Rough figures, taken from calculations and perturbed at random

approximate r2SCAN run on zinc-blende BAs, 0 state of mobile interstitial Ta, unpaired electrons: 1 finished: migration barrier (in all three dimensions) = 2.76 eV
approximate HSE06 run on CdTe, Mn interstitial in the +2 charge state, zinc-blende, unpaired electrons: 5 (remark: The lowest form's or the saddle's largest moves, in the smaller cell and then in HSE06, add up to over 0.8 Å, so HSE06's value is less sure) finished: migration barrier (in all three dimensions) = 0.33 eV
approximate r2SCAN run on Sc2O3, diffusing Ar interstitials carrying total charge 0, bixbyite finished: migration barrier (in all three dimensions) = 2.39 eV
approximate r2SCAN run on MoS2, B in interstitial configuration [-1], bulk 2H finished: migration enthalpy (within the (0 0 1) plane) = 0.73 eV
approximate HSE06 run on bulk hexagonal BN, interstitially diffusing Ge in the 0 charge state, unpaired electrons: 2 finished: migration enthalpy (within the (0 0 1) plane) = 0.3 eV
approximate HSE06 run on SiGe in F-43m, lithium migration by the interstitial mechanism, ordered zinc-blende, charge +1 finished: migration barrier (in all three dimensions) = 1.16 eV
approximate r2SCAN run on Si2N2O in Cmc21, Pd interstitial carrying total charge +1, orthorhombic, unpaired electrons: 1 finished: migration barrier (along [0 0 1]) = 0.05 eV
approximate HSE06 run on tetragonal SrTiO3, Cu in interstitial configuration [+2], unpaired electrons: 1 finished: diffusion barrier (in all three dimensions) = 2.09 eV